According to ML-r²SCAN+rVV10, non-crystalline Te0.84Ga0.16 (remark: a learned potential made the glass) has a ΔE_form of -0.04 eV/atom.
At the ML-r²SCAN+rVV10 level, non-crystalline Se0.52Ge0.24Sb0.24 (remark: a learned potential made the glass) shows a ΔE_form of -0.13 eV/atom.
According to ML-r²SCAN+rVV10, non-crystalline C0.58Si0.31Co0.11 (2.629 g/cc) (remark: a learned potential made the glass) has a ΔE_form of 0.36 eV/atom.
At the ML-r²SCAN+rVV10 level, non-crystalline Si-C (9 at.% C, balance Si, 2.224 g/cc) (remark: a learned potential made the glass) shows a ΔE_form of 0.31 eV/atom.